Estimated by a model fitted to DFT

* NdS (100) on a Ti3AlC2 (0001) substrate: ML-estimated r2SCAN+rVV10 separation work 2.07 J/m2
* Ta3B2 (100) on an AlNbO4 (110) substrate: ML-estimated r2SCAN+rVV10 (remark: this method failed a lab check: work of separation) separation work 2.43 J/m2
* PrMg (110) on a RbSmO2 (10-14) substrate: ML-estimated r2SCAN+rVV10 (remark: this method failed a lab check: work of separation) separation work 0.9 J/m2
* LaGa2 (0001) on a BeSe (111)A substrate: ML-estimated r2SCAN+rVV10 (remark: this method failed a lab check: work of separation) separation work 1.78 J/m2
* hexagonal Si3N4 (10-10) on an Au2O3 (110) substrate: ML-estimated r2SCAN+rVV10 separation work 2.83 J/m2
* Ru (0001) on a Cr3C2 (001) substrate: ML-estimated r2SCAN+rVV10 separation work 5.31 J/m2
* Pm-3m NdB6(111) on P-6m2 TaN(10-11): ML-estimated r2SCAN+rVV10 separation work 3.01 J/m2
* Mo5Ge3 (101) on a rhombohedral Ga2O3 (01-12) substrate: ML-estimated r2SCAN+rVV10 (remark: this method failed a lab check: work of separation) separation work 2.06 J/m2
* Fm-3m Ir(111) on Pm-3m Cu3Au(100): ML-estimated r2SCAN+rVV10 separation work 4.29 J/m2
* LaRh (010) on a Li3As (10-11) substrate: ML-estimated r2SCAN+rVV10 (remark: this method failed a lab check: work of separation) separation work 1.02 J/m2
* Al (111) on a BaTiF6 (11-20) substrate: ML-estimated r2SCAN+rVV10 (remark: this method failed a lab check: work of separation) separation work 0.43 J/m2
* P21 HfZrO4(001) [ferroelectric hafnia (100)] on R-3 MgPdF6(01-12): ML-estimated r2SCAN+rVV10 separation work 1.47 J/m2